Rough figures, taken from calculations and perturbed at random

| compound | space group | system | theory | Ec − ε(-3/-4) [eV] |
|---|---|---|---|---|
| HfZrO4 (hafnium zirconate) | Pc | Sr–C complex (Sr_Hf–C_O), alloy in an ordered configuration | approximate HSE | 1.82 |